Machine-learning estimates, not calculations

Calculations on I4_1md TaAs(001) with a Fm-3m Cu(110) overlayer with ML-predicted r2SCAN+rVV10 yield a work per unit area to separate the interface into two free surfaces of 3.94 J/m². Calculations on I4/mcm Hf2Ge(101) on R3c LiTaO3(11-20) with ML-predicted r2SCAN+rVV10 (remark: this method failed a lab check: work of separation) yield a work per unit area to separate the interface into two free surfaces of 1.9 J/m². With ML-predicted r2SCAN+rVV10, we obtain for P63/mmc Sr(0001) on Pm-3m YbPd(111) a work per unit area to separate the interface into two free surfaces of 2.01 J/m². With ML-predicted r2SCAN+rVV10, we obtain for Pnma LaFeO3(100) with a Pnma Sb2S3(101) overlayer a work per unit area to separate the interface into two free surfaces of 0.64 J/m².